Estimates for ideal, clean interfaces

Formula; Method; Remark; Result
HfSi(210)/Nb3Ge(100) stack; ML-predicted r2SCAN+rVV10; -; work of interfacial separation 3.9 J m⁻²
Ce(001) coating on Ti5Si3(10−10); ML-predicted r2SCAN+rVV10; this method has passed no lab check, and failed one on pairs that react; work of separation (WoS) 2.7 J m⁻²
I4/mmm TiH2(112) on P42/mnm MgTa2O6(100); ML-predicted r2SCAN+rVV10; this method failed a lab check: work of separation; work of interfacial separation 1.6 J m⁻²
TaS2(0001)/Mg2GeO4(111) stack; ML-predicted r2SCAN+rVV10; this method failed a lab check: work of separation; work of interfacial separation 0.7 J m⁻²